# Learned estimates of DFT results for real and hypothetical materials

Task: estimate the ML model of a dielectric-dependent hybrid with spin–orbit coupling result for the β-Ga0.75Al1.25O3–β-In0.5Al1.5O3 heterointerface grown on β-Al0.5Ga1.5O3(−201) (remark: this method failed a lab check).
Answer: valence-band edge of β-Al1.25Ga0.75O3 above that of β-Al1.5In0.5O3 -0.29 eV

Task: estimate the ML model of a dielectric-dependent hybrid with spin–orbit coupling result for the CaHfO3–Ba0.5Sr0.5Hf0.5Ge0.5O3 heterointerface grown on BaTiO3(001) (remark: this method failed a lab check).
Answer: valence-band edge of CaHfO3 above that of Ba0.5Sr0.5Hf0.5Ge0.5O3 -0.02 eV